Estimates for ideal, clean interfaces

Calculations on P6/mmm YbSi2 (10-11) on Pnma YCuS2 (100) with surrogate r2SCAN+rVV10 (remark: this method failed a lab check: work of separation) yield a work per unit area to separate the interface into two free surfaces of 0.7 J m⁻².